Learned estimates of DFT results for materials that may not exist (not first-principles results).

compound, symmetry, system, functional, remark, result
ZnWO4, P2/c, "W vacancy, in the growth that favours it most", ML-r²SCAN with HSE06 band edges, further charges may be stable, ΔHf (EF = E_VBM + Eg/2) 7.0 eV
Ba4CuSn5O15, P1, -, ML-hybrid DFT (HSE06), -, predicted band-gap energy 2.7 eV
Pt3Sn(111) on Si2N2O(110) (sinoite structure), -, -, ML-r²SCAN+rVV10, this method failed a lab check, work of separation (WoS) 1.9 J/m²
Ta5Ga2P, I4/mcm, -, ML-DFT (r2SCAN), without LO-TO splitting, highest optical phonon frequency at Γ 366 cm⁻¹
Ba2MgGa2P4, C2/m, "migration of the Ba interstitial, ion charge: 2, path: the easiest", ML-r²SCAN+rVV10 on a learned potential's paths, -, migration energy barrier 0.7 eV
Zr2Cu/In2AsP(001) metal-semiconductor junction, -, -, ML-DFT (r2SCAN), -, interfacial energy per unit area (γ_int) -1.2 J/m²
P4/nmm ThOS(001) on Fm-3m GeTe(110), -, -, ML-r²SCAN+rVV10 with HSE06 band edges, -, valence band offset Ev(ThOS) − Ev(GeTe) -2.1 eV
Al(001) on top of GeO2(100) (rutile type), -, -, ML-r²SCAN+rVV10 with HSE06 band edges, -, Ec − EF at the interface -0.1 eV
monolayer PtTe2 in contact with NbN(100), -, -, ML-r²SCAN+rVV10, -, unrelaxed W_sep 1.3 J/m²
MgCaTe2, P-4m2, "Te-on-Ca antisite defect (TeCa), in the growth regime where the defect forms most readily", ML-r²SCAN+rVV10 with HSE06 band edges, further charges may be stable, ΔHf (EF = E_VBM + Eg/2) 1.5 eV
amorphous Ga0.02Ge0.18Sb0.2Te0.42Se0.18, -, -, ML-r²SCAN+D3, a learned potential made the glass, formation energy E_f 0.0 eV per atom
VIr3/ZnS(001) metal-semiconductor junction, -, -, ML-r²SCAN with HSE06 band edges, this method failed a lab check, Ec − EF at the interface 1.2 eV
BiCu2AlS4, P-1, -, ML-DFT (r2SCAN), -, r2SCAN high-frequency relative permittivity 9
Sn2MgCu2(211) slab, P4/mbm, -, ML-DFT (r2SCAN), -, E_vac − EF 4.2 eV
V5S8, C2/m, "S migration by the vacancy mechanism, charge: -2, path: the easiest", ML-r²SCAN on a learned potential's paths, -, migration energy barrier 1.4 eV
monolayer GeS in contact with In(001), -, -, ML-r²SCAN+rVV10 with HSE06 band edges, this method failed a lab check, Ec − EF at the interface 0.8 eV